Surrogate-model predictions

- rutile TiO2 in P42/mnm, Br on O's site next to interstitial Cr: surrogate HSE06 binding energy (positive if they attract) (Br_O(+3) + Cr_i(+3) → Br_O–Cr_i(+6)) -0.36 eV
- ferroelectric orthorhombic hafnium dioxide, Be incorporated on the Hf sublattice adjacent to Ta incorporated on the Hf sublattice: ML-estimated HSE06 binding energy (positive if they attract) (Fermi level at the host's own trapped hole's level) 0.32 eV
- rutile stannic oxide in P42/mnm, N incorporated on the O sublattice adjacent to a C interstitial defect: ML-estimated HSE06 binding energy (positive if they attract) (N_O(0) + C_i(+3) → N_O–C_i(+3)) 2.92 eV
- α-quartz silicon dioxide in P3221, N incorporated on the O sublattice adjacent to a Cu interstitial defect: estimated HSE06 (remark: shallow levels aren't counted) transition level above valence band (0/-2) 6.98 eV
- cubic cerium(IV) oxide, Al incorporated on the Ce sublattice adjacent to Be incorporated on the Ce sublattice: surrogate HSE06 binding energy (positive if they attract) (Al_Ce(+2) + Be_Ce(+1) → Al_Ce–Be_Ce(+3)) 0.95 eV
- bixbyite scandium(III) oxide in Ia-3, diffusion of the Hf_{Sc}-V_{Sc} complex, 2- charge state: surrogate HSE06 migration barrier 3.18 eV
- theta-aluminium oxide, Ta incorporated on the Al sublattice adjacent to Te incorporated on the O sublattice: ML-estimated HSE06 binding energy (positive if they attract) (Ta_Al(+2) + Te_O(+2) → Ta_Al–Te_O(+4)) -1.09 eV
- wurtzite aluminum nitride in P63mc, Te incorporated on the N sublattice adjacent to an O interstitial defect: surrogate HSE06 binding energy (positive if they attract) (Te_N(+1) + O_i(0) → Te_N–O_i(+1)) 0.74 eV